Predictions of a model fitted to DFT for possibly hypothetical materials (not simulated directly):

Within ML-rev-vdW-DF2, TbFBr2 [#12] is found to have a formation energy of -2.76 eV per atom.
TlCsBr2 [R-3m] was studied in ML-r²SCAN+rVV10, where its formation energy equals -1.47 eV per atom.
Within ML-r²SCAN+rVV10, CaLiAs [P-62m] is found to have a formation energy of -1.22 eV per atom.
PtKCs5Te2 [#38] was studied in ML-r²SCAN+rVV10, where its formation energy equals -0.84 eV per atom.
Within ML-r²SCAN+rVV10, C19H16ClNO2 [P-1] is found to have a formation energy of -0.11 eV per atom.
FeSc [I4/mmm] was studied in ML-r²SCAN, where its formation energy equals 0.01 eV per atom.
Zn2OTe [#4] was studied in ML-r²SCAN+rVV10, where its formation energy equals -0.96 eV per atom.
Within ML-r²SCAN, Sc6C3P [P21/m] is found to have a formation energy of -0.82 eV per atom.